Machine-learning estimates, not calculations

Formula & Theory & Remark & W_sep [J/m^2] \\
\hline
Cu(100) [Fm3̄m] on TaP(001) [I4₁md] & ML-r²SCAN+rVV10 & - & 4.1 \\
Fe(100) [Im3̄m] on Ir₂P(111) [Fm3̄m] & ML-r²SCAN+rVV10 & - & 3.7 \\
Li(110) [Im3̄m] on BaMoO₃(100) [Pm3̄m] & ML-r²SCAN+rVV10 & - & 1.9 \\
R-3m MoB2(10-14) on R-3m PtCoO2(0001) & ML-r²SCAN+rVV10 & - & 5.2 \\
ZnTe(110) [F4̄3m] on CeO₂(110) [Fm3̄m] & ML-r²SCAN+rVV10 & - & 0.4 \\
ScSe(100) [Fm3̄m] on Ga(100) [Cmce] & ML-r²SCAN+rVV10 & - & 1.3 \\
Pd₃Te₂(010) [Cmcm] on PdCoO₂(0001) [R3̄m] & ML-r²SCAN+rVV10 & - & 3.2 \\
LaMg₂(100) [Fd3̄m] on MgSe(100) [Fm3̄m] & ML-r²SCAN+rVV10 & this method failed a lab check: work of separation & 0.9 \\
Pm-3n V3Sn(100) on Fm-3m K2PtCl6(100) & ML-r²SCAN+rVV10 & this method failed a lab check: work of separation & 1.8 \\
Pt3Sn(111) on Al-ended Nb2AlC(0001) (211 MAX structure) & ML-r²SCAN+rVV10 & this method has passed no lab check, and failed one on pairs that react & 4 \\
LaB₆(111) [Pm3̄m] on PrB₆(111) [Pm3̄m] & ML-r²SCAN+rVV10 & - & 2.9 \\
P4mm BaTiO3(110) on P63/mmc YSF(10-10) & ML-r²SCAN+rVV10 & - & 1.2 \\